According to ML-r2SCAN+rVV10, 1L-BiOCl in contact with NiAl(110) has an ideal work of separation (unrelaxed) of 0.25 J/m^2.

At the ML-RPBE level, the (110) surface of Zn3CdTe4 (space group P-43m) shows an OH adsorption energy (RPBE) of 1.07 eV.